Estimated by a model fitted to DFT

ML-predicted HSE06 run on 4H-carborundum, pair made of a K-on-Si substitution and a vanadium-on-Si substitution finished: association energy (positive means attraction) for (K(Si)-vanadium(Si))¹⁺ formed from K(Si)⁰ + vanadium(Si)¹⁺ = 0.92 eV
surrogate HSE06 run on m-hafnium dioxide, B(Hf)-Ta(Hf) finished: association energy (positive means attraction) for (B(Hf)-Ta(Hf))³⁻ formed from B(Hf)²⁻ + Ta(Hf)¹⁻ = 0.22 eV